Estimated by a model fitted to DFT

{"formula": "beta-Ga₂O₃", "case": "N–B complex (N_O–B_Ga)", "xc": "ML-predicted HSE06 hybrid DFT", "remark": "shallow levels aren't counted", "charge-state transition level (2+/3+) under the CBM [eV]": 2.76}